Surrogate-model predictions

Within ML-predicted HSE06 hybrid DFT, O incorporated on the C sublattice next to In incorporated on the C sublattice in 4H-SiC is found to have a pairing energy for In_C (q = -1) + O_C (q = 0) → (In_C-O_C) (q = -1) (positive means attraction) of 1.35 eV.
Within ML-predicted HSE06 hybrid DFT, Ba on Ga's site next to C on Ga's site in zinc-blende GaP (F-43m) is found to have a pairing energy for Ba_Ga (q = -1) + C_Ga (q = -1) → (Ba_Ga-C_Ga) (q = -2) (positive means attraction) of 0.66 eV.
Within ML-HSE06 hybrid DFT, Sn incorporated on the Hf sublattice next to Re incorporated on the Hf sublattice in monoclinic HfO₂ (#14) is found to have a pairing energy for Re_Hf (q = +3) + Sn_Hf (q = 0) → (Re_Hf-Sn_Hf) (q = +3) (positive means attraction) of 0.17 eV.
Within surrogate HSE06 hybrid DFT, Te on a lattice site next to As on a lattice site in diamond-cubic Ge is found to have a pairing energy for As_Ge (q = +1) + Te_Ge (q = +2) + 2 e⁻ → (As_Ge-Te_Ge) (q = +1) (positive means attraction) of 0.29 eV.
Within ML-predicted HSE06 hybrid DFT, Li incorporated on the Al sublattice next to Ba incorporated on the Al sublattice in wurtzite AlN is found to have a pairing energy for Ba_Al (q = +1) + Li_Al (q = 0) → (Ba_Al-Li_Al) (q = +1) (positive means attraction) of 2.09 eV.
Na incorporated on the W sublattice next to C incorporated on the S sublattice in 2H-WS₂ (#194) was studied in ML-predicted HSE06 hybrid DFT, where its pairing energy for neutral defects (positive means attraction) equals 1.62 eV.
Within ML-estimated HSE06 hybrid DFT, Mg on a lattice site next to Au on a lattice site in Si-I is found to have a pairing energy for Au_Si (q = +1) + Mg_Si (q = 0) → (Au_Si-Mg_Si) (q = +1) (positive means attraction) of 2.06 eV.
Within ML-HSE06 hybrid DFT, W incorporated on the Zn sublattice next to Ti incorporated on the Zn sublattice in cubic ZnTe (#216) is found to have a pairing energy for Ti_Zn (q = +1) + W_Zn (q = +1) → (Ti_Zn-W_Zn) (q = +2) (positive means attraction) of 0.02 eV.
Within surrogate HSE06 hybrid DFT, an interstitial Cl atom next to Zr incorporated on the Mg sublattice in rock-salt MgO is found to have a pairing energy for n-type limit, E_F = E_c (positive means attraction) of 0.75 eV.
N incorporated on the O sublattice next to Be incorporated on the In sublattice in bixbyite In₂O₃ was studied in surrogate HSE06 hybrid DFT, where its pairing energy for Be_In (q = 0) + N_O (q = +4) → (Be_In-N_O) (q = +4) (positive means attraction) equals 2.97 eV.
Within ML-predicted HSE06 hybrid DFT, B on In's site next to Li on In's site in zinc-blende InP (F-43m) is found to have a pairing energy for p-type limit, E_F = E_v (positive means attraction) of 0.23 eV.
Within surrogate HSE06 hybrid DFT, a Ga vacancy defect next to Ti incorporated on the In sublattice in CuAu-type InGaAs₂ (chemically ordered alloy) is found to have a pairing energy for neutral defects (positive means attraction) of 1.04 eV.
Within surrogate HSE06 hybrid DFT, an interstitial H atom next to an interstitial Cl atom in alpha-quartz GeO₂ (#152) is found to have a pairing energy for E_F = E_v + E_g/2 (positive means attraction) of 0.38 eV.
Within ML-estimated HSE06 hybrid DFT, the Ga self-interstitial next to Sr incorporated on the Ga sublattice in wurtzite GaN (#186) is found to have a pairing energy for neutral defects (positive means attraction) of 3.54 eV.
Within ML-predicted HSE06 hybrid DFT, Se on O's site next to interstitial Na in rutile SnO2 (P42/mnm) is found to have a pairing energy for neutral defects (positive means attraction) of 0.17 eV.
Fe incorporated on the Ga sublattice next to C incorporated on the Ga sublattice in monoclinic Ga₂O₃ was studied in surrogate HSE06 hybrid DFT, where its pairing energy for neutral defects (positive means attraction) equals 1.13 eV.
Within estimated HSE06 hybrid DFT, Ti on Zr's site next to interstitial N in monoclinic ZrO2 (P21/c) is found to have a pairing energy for Ti_Zr (q = 0) + Nᵢ (q = -2) → (Ti_Zr-Nᵢ) (q = -2) (positive means attraction) of 0.42 eV.
Ta incorporated on the Si sublattice next to Sc incorporated on the Si sublattice in beta-Si₃N₄ (#176) was studied in ML-HSE06 hybrid DFT, where its pairing energy for Sc_Si (q = -1) + Ta_Si (q = +1) → (Sc_Si-Ta_Si) (q = 0) (positive means attraction) equals 0.73 eV.
Within estimated HSE06 hybrid DFT, Zr incorporated on the Zn sublattice next to In incorporated on the Zn sublattice in wurtzite ZnO is found to have a pairing energy for In_Zn (q = +1) + Zr_Zn (q = +2) → (In_Zn-Zr_Zn) (q = +3) (positive means attraction) of -0.88 eV.
Within estimated HSE06 hybrid DFT, an interstitial Ni atom next to Ca incorporated on the Al sublattice in α-Al₂O₃ (#167) is found to have a pairing energy for Ca_Al (q = -1) + Niᵢ (q = -1) → (Ca_Al-Niᵢ) (q = -2) (positive means attraction) of 0.09 eV.
Within ML-predicted HSE06 hybrid DFT, Na incorporated on the Hf sublattice next to La incorporated on the Hf sublattice in monoclinic HfZrO₄ (#7) (chemically ordered alloy) is found to have a pairing energy for La_Hf (q = 0) + Na_Hf (q = 0) → (La_Hf-Na_Hf) (q = 0) (positive means attraction) of 0.8 eV.
A Be vacancy defect next to N incorporated on the O sublattice in bromellite (BeO) was studied in estimated HSE06 hybrid DFT, where its pairing energy for p-type limit, E_F = E_v (positive means attraction) equals 4.21 eV.
Within ML-estimated HSE06 hybrid DFT, the W self-interstitial next to a Se-on-W antisite defect in 2H-WSe₂ (#194) is found to have a pairing energy for n-type limit, E_F = E_c (positive means attraction) of 1.59 eV.
An interstitial Cr atom next to Mg incorporated on the Zn sublattice in cubic ZnS was studied in surrogate HSE06 hybrid DFT, where its pairing energy for neutral defects (positive means attraction) equals 0.21 eV.